Estimated by a model fitted to DFT

RuAl (110)–CoO-terminated PtCoO2 (01−11) interface by surrogate r²SCAN+rVV10 (remark: this method has passed no lab check, and failed one on pairs that react) => W_sep 2.87 J m⁻²
P63/mmc Ti2GaN(10-11) on Fm-3m Pt(100) by surrogate r²SCAN+rVV10 => W_sep 4.61 J m⁻²
C2/m NbSb2(10-1) on I41/amd Sn(110) by surrogate r²SCAN+rVV10 => W_sep 1.07 J m⁻²
fcc Co (110) on HfRu (110) by surrogate r²SCAN+rVV10 => W_sep 4 J m⁻²
LaPt2 (110) on Bi2S3 (100) by surrogate r²SCAN+rVV10 (remark: this method failed a lab check: work of separation) => W_sep 1.53 J m⁻²
Ir (111)–BeO (10−10) interface by surrogate r²SCAN+rVV10 (remark: this method failed a lab check: a work of adhesion's change between two substrates) => W_sep 0.79 J m⁻²
P63/mmc V2AlC(0001) on Pnma Sr3SiO(100) by surrogate r²SCAN+rVV10 (remark: this method failed a lab check: work of separation) => W_sep 1.41 J m⁻²
C2/m NbSb2(10-1) on P-6m2 LiPd(10-11) by surrogate r²SCAN+rVV10 => W_sep 1.96 J m⁻²